trigonal KAlSnGe$_{2}$Se$_{4}$O$_{4}$ (space group P3m1, no. 156) was studied in ML-hybrid DFT (HSE06), where its estimated least direct gap equals 2.35 eV.
Within ML-DFT (r2SCAN), tetragonal Zn$_{3}$Ge$_{2}$As$_{4}$P$_{2}$ (space group I$\bar{4}$2d, no. 122) is found to have a vibrational free energy (200 K) of 14.4 meV/atom.
orthorhombic potassium superoxide (KO$_{2}$) (space group Immm, no. 71) was studied in ML-HSE06+D3, where its estimated least direct gap equals 2.24 eV.
Within ML-r2SCAN+U, monoclinic silver ferrite (AgFeO$_{2}$) (space group C2/c, no. 15) (300 K) is found to have a four phonon percent of heat carrying phonons scattering of 15.6.
Gd2GeI2 (space group P-3m1) was studied in ML-r2SCAN+rVV10 shifted to the HSE06 gap, where its estimated onset above band gap equals 0.298 eV.
Within ML-r2SCAN+rVV10, MgPb3O4 (space group Pmn21) is found to have a density of 7.79 g/cm³.
Within ML-r2SCAN+rVV10, monoclinic Tb$_{3}$Te$_{2}$Se$_{2}$ (space group C2/m, no. 12) is found to have an interband ε2 (0.5 eV) of 4.6.
SrCo4Pd5 (space group P4/mmm) was studied in ML-DFT (r2SCAN), where its highest plasma frequency equals 4.99 eV.